## HfYCoCu [Amm2]
ML-r²SCAN results
Curie Weiss temperature: 137 K

## Zn2LaAu2 [P4/mbm]
ML-r²SCAN results
absorption of a small sphere in water (700 to 1350 nm): 4.41 μm²/μm³

## BaAl7GaCo2Bi4O24 [C2/c]
ML-r2SCAN+U results
magnetic moment: 0.001 μB per atom

## K2HfBr4I2 [P21]
ML-r2SCAN+rVV10 results
hole mass (along c): 1.44 m_e

## La7Y4ScP12 [Immm]
ML-r2SCAN+rVV10 results
elastic constant (C66): 49.0 GPa

## MgSe [I-42m]
ML-r2SCAN+rVV10 results
vibrational free energy (200 K): 12.3 meV/atom

## Ag2AlF5 [Immm]
ML-r²SCAN results
vibrational free energy (600 K): -107 meV/atom

## Mo2YbO5 [I41/amd]
ML-HSE results
largest atomic moment: 1.07 μB